| crystal | space group | system | functional | ionization energy [eV] |
|---|---|---|---|---|
| Hf3N4 | Pnma | (101) surface, from the bulk band edges | ML-r2SCAN meta-GGA | 4.92 |